Estimated by a model fitted to DFT

rhodium(001)/tantalum carbide (110) (rock salt structure) interface
functional: estimated r2SCAN+rVV10
remark: this method has passed no lab check, and failed one on pairs that react
W_sep: 5.45 J/m²

Ta2Ni(110)/CaPdF6(01-12) stack
functional: estimated r2SCAN+rVV10
remark: this method failed a lab check: work of separation
W_sep: 6.27 J/m²

trivanadium silicide (100)/ruthenium monosilicide (100) stack
functional: estimated r2SCAN+rVV10
remark: this method failed a lab check: work of separation
W_sep: 5.13 J/m²

CuZn(110) on N-ended Ti3AlN(111) (antiperovskite structure)
functional: estimated r2SCAN+rVV10
remark: this method has passed no lab check, and failed one on pairs that react
W_sep: 2.3 J/m²

Ta4AlC3(0001)/germanium(100) stack
functional: estimated r2SCAN+rVV10
remark: this method failed a lab check: work of separation
W_sep: 3.1 J/m²

CuAu(101)/aluminum fluoride (11−20) (rhombohedral trifluoride structure) interface
functional: estimated r2SCAN+rVV10
remark: this method failed a lab check: a work of adhesion's change between two substrates
W_sep: 0.31 J/m²

P6/mmm ScB2(11-20) on P2/c GdTaO4(001)
functional: estimated r2SCAN+rVV10
remark: this method failed a lab check: work of separation
W_sep: 1.92 J/m²

Mo3Al2C(110)/copper indium sulfide (110) stack
functional: estimated r2SCAN+rVV10
remark: this method failed a lab check: work of separation
W_sep: 2.13 J/m²

Pt(111) on Si-ended La2SiO5(010) (X1 oxyorthosilicate structure)
functional: estimated r2SCAN+rVV10
remark: this method failed a lab check: a work of adhesion's change between two substrates
W_sep: 0.99 J/m²

Fe3Al2Si4(010)/tetragonal zirconia(100) stack
functional: estimated r2SCAN+rVV10
remark: this method failed a lab check: work of separation
W_sep: 2.61 J/m²

vanadium(111)/dicobalt silicide (001) stack
functional: estimated r2SCAN+rVV10
W_sep: 5.61 J/m²

Ti5Se4(100)/tetragonal hafnium oxide (101) stack
functional: estimated r2SCAN+rVV10
remark: this method failed a lab check: work of separation
W_sep: 0.86 J/m²

P42/mnm CrO2(100) on P63/mmc CuAlO2(10-10)
functional: estimated r2SCAN+rVV10
remark: this method failed a lab check: work of separation
W_sep: 1.26 J/m²

hafnium diboride (11-20)/silica(110) (I-42d) stack
functional: estimated r2SCAN+rVV10
remark: this method failed a lab check: work of separation
W_sep: 2.51 J/m²

titanium dioxide (110) (P42/mnm)/barium zinc oxysulfide (010) stack
functional: estimated r2SCAN+rVV10
W_sep: 0.39 J/m²

cadmium(0001)/zirconium nitride (110) (rock salt structure) interface
functional: estimated r2SCAN+rVV10
remark: this method has passed no lab check, and failed one on pairs that react
W_sep: 2.01 J/m²

vanadium aluminum carbide (0001)/trigonal germanium dioxide (10-11) stack
functional: estimated r2SCAN+rVV10
remark: this method failed a lab check: work of separation
W_sep: 3.04 J/m²

YCu5(10-10)/neodymium orthoborate (100) stack
functional: estimated r2SCAN+rVV10
remark: this method failed a lab check: work of separation
W_sep: 1.66 J/m²

zirconium dodecaboride (100)/strontium telluride (100) stack
functional: estimated r2SCAN+rVV10
remark: this method failed a lab check: work of separation
W_sep: 0.86 J/m²

copper germanium telluride (010)/gold(I) bromide (001) stack
functional: estimated r2SCAN+rVV10
remark: this method failed a lab check: work of separation
W_sep: 0.2 J/m²

molybdenum diselenide (0001)/nickel phosphorus trisulfide (001) stack
functional: estimated r2SCAN+rVV10
W_sep: 0.34 J/m²

Pb(001) on Hf-ended HfB2(0001) (aluminium diboride structure)
functional: estimated r2SCAN+rVV10
remark: this method has passed no lab check, and failed one on pairs that react
W_sep: 2.49 J/m²

P-6m2 MoC(10-10) on P42/mnm TiO2(101)
functional: estimated r2SCAN+rVV10
remark: this method failed a lab check: work of separation
W_sep: 1.6 J/m²

scandium dodecaboride (110)/scandium(III) sulfide (001) stack
functional: estimated r2SCAN+rVV10
remark: this method failed a lab check: work of separation
W_sep: 1.75 J/m²